Surrogate-model predictions

formula & space group & case & method & remark & result \\
\hline
sapphire (Al$_2$O$_3$) & - & Li$_{i}$–Ni$_{i}$ pair & ML-HSE06 & - & E$_{bind}$ (Li$_{i}^{-1}$ + Ni$_{i}^{0}$ → (Li$_{i}$–Ni$_{i}$)$^{-1}$, positive means attraction) 1.14 eV \\
HfO2 & Pca21 & N migration by the interstitial mechanism, polar orthorhombic, charge -1 & estimated r2SCAN & - & migration barrier 0.86 eV \\
4H-SiC & P63mc & P on C's site next to a vacancy of C & surrogate HSE06 & - & E$_{bind}$ (P$_{C}^{+1}$ + Vac$_{C}^{+2}$ → (P$_{C}$–Vac$_{C}$)$^{+3}$, positive means attraction) -0.5 eV \\
fluorite-type CaF$_2$ & Fm$\bar{3}$m & interstitial germanium (Ge$_{i}$) diffusion, charge state +2 & ML-r2SCAN & - & migration barrier 1.77 eV \\
m-ZrO$_2$ & - & B$_{Zr}$–O$_{i}$ pair & estimated HSE06 & - & E$_{bind}$ (E$_F$ = E$_v$ + E$_g$/2, positive means attraction) 0.44 eV \\
ordered Hf$_{0.5}$Zr$_{0.5}$O$_2$ & Pc & Zn$_{Zr}$–Na$_{i}$ pair, ordered alloy phase & estimated HSE06 & shallow levels aren't counted & E(+1/0) - E$_{VBM}$ 0.91 eV \\
zinc-blende InP & F-43m & F on P's site next to Ga on P's site & estimated HSE06 & - & E$_{bind}$ (F$_{P}^{+1}$ + Ga$_{P}^{-1}$ → (F$_{P}$–Ga$_{P}$)$^{0}$, positive means attraction) 1.33 eV \\
bixbyite In2O3 & Ia-3 & Li on In's site next to Mo on In's site & ML-estimated HSE06 & - & E$_{bind}$ (neutral pair from neutral constituents, positive means attraction) 4.52 eV \\
YOF & R-3m & Zr migration by the interstitial mechanism, rhombohedral, charge 0 & estimated r2SCAN & - & migration barrier 1.94 eV \\
zinc-blende GaAs & - & As$_{Ga}$–K$_{i}$ pair & ML-HSE06 & - & E$_{bind}$ (As$_{Ga}^{+1}$ + K$_{i}^{+1}$ → (As$_{Ga}$–K$_{i}$)$^{+2}$, positive means attraction) -0.23 eV \\
α-quartz SiO$_2$ & P3$_2$21 & Li$_{Si}$–N$_{O}$ pair & ML-estimated HSE06 & shallow levels aren't counted & E(-2/-3) - E$_{VBM}$ 5.76 eV \\
2H-MoS$_2$ & P6$_3$/mmc & C$_{S}$–Cl$_{i}$ pair & ML-estimated HSE06 & - & E$_{bind}$ (C$_{S}^{-1}$ + Cl$_{i}^{0}$ → (C$_{S}$–Cl$_{i}$)$^{-1}$, positive means attraction) 1.97 eV \\